Approximate values from a learned model for real and hypothetical materials.

With ML-HSE06, we obtain for La₄Ga₆Co₆Cu₇Ge₈ (No. 115) an estimated energy band gap of 0.00 eV. With ML-r2SCAN, we obtain for amorphous Si₁₅.₆Al₁₂.₃Sr₁₁.₄Ti₃O₃₉.₃N₁₈.₅ (remark: a learned potential made the glass) a ΔEf of -2.50 eV atom⁻¹. Calculations on Mo₄Be (No. 115) with ML-r2SCAN yield an estimated energy band gap of 0.00 eV. Calculations on ZrRu(110) (Pm3̄m)/GaS(0001) (P6₃/mmc) with ML-r2SCAN+rVV10 with HSE06 band edges (remark: this method failed a lab check) yield an Ec − EF at the interface of 0.68 eV. With ML-r2SCAN, we obtain for InB₃N₄ (No. 215) a me* of 0.35 m_e. Calculations on NbPd₇(001) surface (No. 139) with ML-r2SCAN yield a r2SCAN Ead(OH) of 0.30 eV. Calculations on Ti₂NiP₂WO₁₃ (No. 2) with ML-r2SCAN+U yield an estimated energy band gap of 2.74 eV. Calculations on PbGe₂O₆ (No. 18) with ML-HSE06 yield an estimated energy band gap of 1.95 eV.